compound, theory, remark, electron tunneling barrier [eV]
Si₀.₉Ge₀.₁O₂/4H-SiC, ML-r2SCAN with hybrid band edges, a learned potential made the glass; this method failed a lab check, 2.59
Er₀.₇B₀.₃O₀.₆N₀.₆/GaN, ML-r2SCAN with hybrid band edges, a learned potential made the glass; this method failed a lab check; 4f levels left out, 1.21
Hf₀.₆Ti₀.₄O₂/Ge, ML-r2SCAN with hybrid band edges, a learned potential made the glass; this method failed a lab check, 1.80
amorphous Bi0.8Ge0.2O1.6 on 4H-SiC, ML-r2SCAN with hybrid band edges, a learned potential made the glass; this method failed a lab check, -0.47
La₀.₉Al₀.₁O₁.₅/Si, "ML-r2SCAN with hybrid band edges, after melting in r2SCAN", this method failed a lab check, 1.91
amorphous Si0.7Zn0.3O1.7 on monolayer WSe2, ML-r2SCAN with hybrid band edges, a learned potential made the glass; this method failed a lab check, 1.26
amorphous Sc0.9Zr0.1O1.55 on GaN, ML-r2SCAN with hybrid band edges, a learned potential made the glass; this method failed a lab check, 1.65
Al₀.₅Sm₀.₅O₁.₀₉N₀.₂₇/InGaSb₂, ML-r2SCAN with hybrid band edges, a learned potential made the glass; this method failed a lab check; 4f levels left out, 2.59
Ti₀.₈Mg₀.₂O₁.₈/InAlAs₂, ML-r2SCAN with hybrid band edges, a learned potential made the glass; this method failed a lab check, 0.57
Zn₂Ga₂O₅/SiGe, ML-r2SCAN with hybrid band edges, a learned potential made the glass; this method failed a lab check, -0.36
Lu₂O₃/InGaP₂, ML-r2SCAN with hybrid band edges, a learned potential made the glass; this method failed a lab check, 1.65
In₀.₇B₀.₃O₀.₉₁N₀.₃₉/GaN, ML-r2SCAN with hybrid band edges, a learned potential made the glass; this method failed a lab check, -0.79
amorphous Si0.7Nd0.3O1.85 on SiGe, ML-r2SCAN with hybrid band edges, a learned potential made the glass; this method failed a lab check; 4f levels left out, 2.96
Nb₀.₇Si₀.₃O₂.₃₅/InGaSb₂, ML-r2SCAN with hybrid band edges, a learned potential made the glass; this method failed a lab check, 1.60
Si₂Tb₂O₇/InP, ML-r2SCAN with hybrid band edges, a learned potential made the glass; this method failed a lab check; 4f levels left out, 3.32
amorphous Y0.9Mg0.1O0.88N0.38 on GaN, ML-r2SCAN with hybrid band edges, a learned potential made the glass; this method failed a lab check, 0.76